# Output of a DFT surrogate for possibly hypothetical materials

| formula | symmetry | method | remark | result |
|---|---|---|---|---|
| (001) Dy3IK4O8Se4U2 surface | P-1, no. 2 | ML-DFT (r2SCAN) | - | surface energy σ 0.17 J/m2 |
| K0.5Ag0.5Nb0.5Sb0.5O3/PbTiO3 on GdScO3(001) | - | an ML model of a dielectric-dependent hybrid with spin–orbit coupling | this method failed a lab check | valence band discontinuity ΔE_v (positive if higher in K0.5Ag0.5Nb0.5Sb0.5O3) -1.11 eV |